crystal & space group & functional & valence-band hole effective mass [m_e] \\
\hline
BiLiCs2Cl6 & Fm-3m & ML-r²SCAN+rVV10 & 1.73 \\
W2ThBa3O9 & C2/m & ML-r²SCAN+U & 2.57 \\
NiCrO5V & C2/c & ML-r²SCAN+U & 3.8 \\
Cu2PuNa2Cl8F2 & P1 & ML-r²SCAN+rVV10 & 6.2 \\
ZrNH & F-43m & ML-r2SCAN & 0.77 \\
AlPSe2S2 & P1 & ML-r²SCAN+rVV10 & 1.05 \\
radium telluride & Fm-3m & ML-r²SCAN+rVV10 & 0.77 \\
Ca6Cr2RuO12 & P-1 & ML-r²SCAN+U & 4.7 \\